Estimates from a network trained on simulations for real and hypothetical materials (not calculations)

Formula & Space group & Case & Method & Remark & Result \\
\hline
Ni$_6$Ti$_3$Te$_8$O$_5$ & C2/c, No. 15 & - & ML-r2SCAN & - & shear modulus 19.4 GPa \\
amorphous Bi35Ga35Te30 oxide & - & - & ML-r2SCAN with HSE06's shift & a learned potential made the glass; this method failed a lab check & predicted Tauc gap 3.66 eV \\
ZnMg$_3$O$_4$ & P2$_1$/m, No. 11 & - & ML-r2SCAN & - & shear modulus 108 GPa \\
Pd$_7$SrO$_{12}$ & Im$\bar{3}$, No. 204 & - & ML-r2SCAN+U & - & predicted band gap 0.00 eV \\
Mo$_3$Sr$_8$Na$_3$O$_{12}$F$_{13}$ & P1, No. 1 & - & ML-r2SCAN & - & electron effective mass 10.0 m_e \\
iridium & Fm$\bar{3}$m, No. 225 & dilute Ag solute & ML-r2SCAN & - & heat of solution from its element 1.61 eV \\
film of NiAl(110) on TaN-terminated tungsten carbide-type TaN(10$\bar{1}$1) & - & - & ML-r2SCAN+rVV10 & this method failed a lab check & work of separation 2.85 J/m² \\
a-Ta–Zn–Sb–Te (17 at.% Ta, 9 at.% Zn, 72 at.% Sb and 2 at.% Te) & - & - & ML-r2SCAN+rVV10 & a learned potential made the glass & Young's modulus 44.7 GPa \\
ZnSr$_2$P$_2$ (110) & I4/mmm, No. 139 & from the bulk band edges & ML-HSE06 & - & ionization potential 3.75 eV \\
C13H11N3O & P-1 & (010) surface & ML-r2SCAN+rVV10 & - & surface energy 0.12 J/m2 \\
Bi4MnS7 & C2/m & - & ML-PBEsol+U & - & electronic permittivity 13.0 \\
film of cubic TiN(100) on cubic Li$_3$Sb(111) & - & - & ML-r2SCAN+rVV10 with HSE06 band edges & this method failed a lab check & electron barrier 0.66 eV \\
iron & I4$_1$/amd, No. 141 & dilute Ge solute & ML-r2SCAN & - & heat of solution from its element -0.26 eV \\
InAs0.9375Sb0.0625/In0.125Al0.875Sb on In0.625Al0.375As(001) & - & - & ML-HSE06 + spin-orbit coupling & this method failed a lab check & electron barrier from the first layer into the second 1.11 eV \\
a-Ga–Ge–As–S (13 at.% Ga, 28 at.% Ge, 11 at.% As and 48 at.% S) & - & - & ML-HSE06 & a learned potential made the glass & predicted gap without tail states 2.20 eV \\
RbFrSb$_3$ & Fmmm, No. 69 & - & ML-r2SCAN+rVV10 & - & electron effective mass 0.47 m_e \\